Predictions of a model fitted to DFT for materials that may not exist (not first-principles results):

compound  theory  remark  Schottky barrier to the conduction band [eV]
monolayer Bi2Se3 on PtTe  ML-r2SCAN+rVV10 with HSE06 band edges  this method failed a lab check  -0.49
HfSe2 monolayer on a Pd(100) electrode  ML-r2SCAN+rVV10 with HSE06 band edges  this method failed a lab check  0.39